Machine-learning estimates, not calculations

With ML-r2SCAN+rVV10, we obtain for a film of orthorhombic RuB2(100) on tetragonal Sr3Ti2O7(001) (remark: this method failed a lab check: work of separation) an interface separation energy of 1 J/m2.
With ML-r2SCAN+rVV10, we obtain for Fm-3m Pb(111) on Pmn21 Cu2MgSiSe4(110) (remark: this method failed a lab check: work of separation) an interface separation energy of 0.4 J/m2.
With ML-r2SCAN+rVV10, we obtain for Fd-3m Bi2Ir2O7(111) on P-62m NaO(0001) (remark: this method failed a lab check: work of separation) an interface separation energy of 1.1 J/m2.
Calculations on Pm-3m NbO(100) on I4/mcm Ta2Si(101) with ML-r2SCAN+rVV10 yield an interface separation energy of 4.1 J/m2.
Calculations on a film of orthorhombic CaAg(010) on cubic PbSe(110) with ML-r2SCAN+rVV10 (remark: this method failed a lab check: work of separation) yield an interface separation energy of 1 J/m2.
Calculations on a film of cubic CoSi(100) on hexagonal GaN(10-10) with ML-r2SCAN+rVV10 (remark: this method failed a lab check: work of separation) yield an interface separation energy of 2.1 J/m2.
Calculations on a film of α-BaCu2S2(101) on hexagonal CdS(10-10) with ML-r2SCAN+rVV10 yield an interface separation energy of 1.1 J/m2.
Calculations on the interface between CuZn(110) and MgB2(10−11) with ML-r2SCAN+rVV10 (remark: this method has passed no lab check, and failed one on pairs that react) yield a work of interfacial separation per unit area of 2.4 J/m2.
Calculations on a film of cubic LiZn(110) on cubic SrMg(100) with ML-r2SCAN+rVV10 yield an interface separation energy of 1.5 J/m2.
Calculations on Cmmm BiTi8O7(010) on Amm2 BaTiO3(100) with ML-r2SCAN+rVV10 (remark: this method failed a lab check: work of separation) yield an interface separation energy of 1.3 J/m2.
With ML-r2SCAN+rVV10, we obtain for a film of orthorhombic ScGe2(010) on zircon-type HfSiO4(101) (remark: this method failed a lab check: work of separation) an interface separation energy of 1.5 J/m2.
Calculations on the interface between Pt(001) and B-terminated HfB2(0001) with ML-r2SCAN+rVV10 (remark: this method has passed no lab check, and failed one on pairs that react) yield a work of interfacial separation per unit area of 5 J/m2.
Calculations on a film of tetragonal BiOF(001) on orthorhombic Sr2Si(001) with ML-r2SCAN+rVV10 yield an interface separation energy of 0.8 J/m2.
Calculations on R-3c Ga2O3(01-12) on Pbcm TlF(100) with ML-r2SCAN+rVV10 yield an interface separation energy of 0.5 J/m2.
Calculations on a film of trigonal TiSe2(0001) on orthorhombic AgCuS(010) with ML-r2SCAN+rVV10 (remark: this method failed a lab check: work of separation) yield an interface separation energy of 0.2 J/m2.
With ML-r2SCAN+rVV10, we obtain for Fm-3m Cu(111) on Fm-3m Li3Sb(110) (remark: this method failed a lab check: work of separation) an interface separation energy of 1.7 J/m2.